Surrogate-model predictions

- α-Al2O3, Sn_Al-N_i pair: ML-predicted HSE06 stabilization energy of the pair in Sn_Al(+1) + N_i(-1) → Sn_Al–N_i(0) 0.92 eV
- alpha-GaN, Ge on the Ga sublattice and Mn at a site normally held by Ga on neighbouring sites: ML-HSE06 binding energy for Ge_Ga(+1) + Mn_Ga(-1) → Ge_Ga–Mn_Ga(0) 0.52 eV
- Si-I, complex of S on the Si site and a W atom occupying a Si site: estimated HSE06 binding energy (positive if they attract) (S_Si(0) + W_Si(+1) → S_Si–W_Si(+1)) 1.74 eV
- zinc-blende GaAs in F-43m, N_As-P_Ga complex: ML-predicted HSE06 association energy for N_As(0) + P_Ga(+2) → N_As–P_Ga(+2) -0.3 eV
- germanium, extra Co atom between lattice sites and Sb on the Ge sublattice side by side: ML-predicted HSE06 stabilization energy of the pair in Sb_Ge(+1) + Co_i(+1) → Sb_Ge–Co_i(+2) -0.35 eV
- β-Ga2O3, As on the O site paired with a missing O atom: estimated HSE06 equilibrium binding energy at the host's own trapped hole's level -2.2 eV
- o-HfO2 in Pca21, Ca_Hf-Ta_Hf complex: surrogate HSE06 binding energy with the Fermi level at the conduction band's bottom -1.26 eV
- hexagonal La2O3, single Ge atom replacing La next to the Ti-on-La substitution: ML-predicted HSE06 defect-pair binding energy for Ge_La(+1) + Ti_La(+1) → Ge_La–Ti_La(+2) 0.37 eV
- HfZrO4 in Pc, Be_Zr-N_O pair, an ordered alloy: ML-HSE06 energy lowering upon pairing, Be_Zr(0) + N_O(+3) → Be_Zr–N_O(+3) 4.66 eV
- bixbyite Y2O3, tantalum substituting for yttrium next to a V_O vacancy: ML-predicted HSE06 energy gain upon Ta_Y(0) + v_O(0) → Ta_Y–v_O(0) 0.6 eV
- orthorhombic Si2N2O, I atom occupying a N site paired with S at a N site: surrogate HSE06 fixed-charge binding energy (q = -3) -0.5 eV
- 4H-SiC, As on Si's site next to Be on C's site: estimated HSE06 charge-conserving binding energy for As_Si(+1) + Be_C(-2) → As_Si–Be_C(-1) 1.91 eV